Machine-learning estimates, not calculations

Pm-3m ErMg(110) on P42/n Zr3Si(100); ML-estimated r2SCAN+rVV10; interface separation energy 2.58 J/m2
ZrTe(11-20) with a Ti2AlN(0001) overlayer; ML-estimated r2SCAN+rVV10; interface separation energy 2.95 J/m2
Hf(0001) on a Zr-terminated ZrB2(0001) (aluminium diboride structure) substrate; ML-estimated r2SCAN+rVV10 (remark: this method has passed no lab check, and failed one on pairs that react); work of interfacial separation per unit area 3.91 J/m2
Ti5Se4(100) with a MgAg(110) overlayer; ML-estimated r2SCAN+rVV10; interface separation energy 0.89 J/m2
Ge2As2Te5(0001) with a DyH2(111) overlayer; ML-estimated r2SCAN+rVV10 (remark: this method failed a lab check: work of separation); interface separation energy 1.04 J/m2
Cs2TeCl6(111) with a Ti5Si3(0001) overlayer; ML-estimated r2SCAN+rVV10 (remark: this method failed a lab check: work of separation); interface separation energy 1.64 J/m2
CaSb2O6(10-11) with a Cu(111) overlayer; ML-estimated r2SCAN+rVV10 (remark: this method failed a lab check: work of separation); interface separation energy 1.49 J/m2
Pt(001) on a WSi2(110) (molybdenum disilicide structure) substrate; ML-estimated r2SCAN+rVV10 (remark: this method has passed no lab check, and failed one on pairs that react); work of interfacial separation per unit area 4.81 J/m2
CoSi(111) with a Nb4AlC3(0001) overlayer; ML-estimated r2SCAN+rVV10; interface separation energy 4.82 J/m2
ThN(100) with a HfMo2(100) overlayer; ML-estimated r2SCAN+rVV10; interface separation energy 3.56 J/m2
Co(0001) on a ZnAl2O4(001) (spinel structure) substrate; ML-estimated r2SCAN+rVV10 (remark: this method failed a lab check: a work of adhesion's change between two substrates); work of interfacial separation per unit area 1.25 J/m2
Fd-3m ZrW2(110) on Pm-3m PbTiO3(110); ML-estimated r2SCAN+rVV10 (remark: this method failed a lab check: work of separation); interface separation energy 3.5 J/m2